{"compound": "MgIn2SiP4", "space_group": "No. 7", "system": "(010) facet", "method": "an ML model of the study of adsorption in HSE06 (starting from r2SCAN+rVV10's structures)", "HSE06 adsorption energy of H [eV]": 0.33}
{"compound": "Mg3HgS4", "space_group": "Pmn21", "system": "In on Mg's site, in the growth that favours it most", "method": "ML-r2SCAN with HSE06 band edges", "remark": "further charges may be stable", "formation energy (EF = Eg/2) [eV]": -0.22}
{"compound": "ordered CoAl0.5In0.5", "space_group": "No. 225", "system": "(110) facet", "method": "ML-DFT-r2SCAN", "WF [eV]": 4.65}
{"compound": "Pt3S4", "space_group": "R-3m", "system": "(0001) surface", "method": "an ML model of the study of adsorption in HSE06 (starting from r2SCAN's structures)", "HSE06 adsorption energy of F [eV]": 0.83}
{"compound": "CaZn(SO4)2", "space_group": "No. 141", "method": "ML-r2SCAN and HSE06", "static relative permittivity": 9.5}
{"compound": "K2TiSeS2", "space_group": "No. 63", "method": "ML-DFT-r2SCAN", "average linear thermal expansivity at T = 300 K [×10⁻⁶ K⁻¹]": 23.1}
{"compound": "Rh2P deposited on β-Ga2O3(-201)", "method": "ML-r2SCAN with HSE06 band edges", "remark": "this method failed a lab check", "electron Schottky barrier [eV]": 0.79}
{"compound": "Tm0.9Fe0.1O1.5/GaN", "method": "ML-r2SCAN with hybrid band edges", "remark": "a learned potential made the glass; this method failed a lab check; 4f levels left out", "conduction band offset of Tm0.9Fe0.1O1.5 with respect to GaN [eV]": 1.44}